Values estimated by a neural network for materials that may not exist.

According to ML-r2SCAN with HSE06's shift, amorphous Al54La32Pt14 oxide (remark: a learned potential made the glass; this method failed a lab check) has a refractive index (633 nm) of 1.901.
At the ML-r2SCAN with HSE06's shift level, amorphous (B2O3)0.81(Y2O3)0.19 (remark: a learned potential made the glass; this method failed a lab check) shows a refractive index (633 nm) of 1.633.